Machine-learning estimates, not calculations

| compound | space group | case | functional | remark | result |
|---|---|---|---|---|---|
| alpha-alumina | R-3c, #167 | Ga on the Al site neighboring Ag on the Al site (Ga_Al–Ag_Al) | ML-predicted HSE | - | pairing energy (> 0 is attractive) for (Ag_Al-Ga_Al)^• formed from Ag_Al^• + Ga_Al^× 0.09 eV |
| ordered Hf0.5Zr0.5O2 | Pc, #7 | Ta on the Hf site neighboring S on the O site (Ta_Hf–S_O), ordered alloy | estimated HSE | shallow levels aren't counted | ε(−1/−3) − E_v 5.05 eV |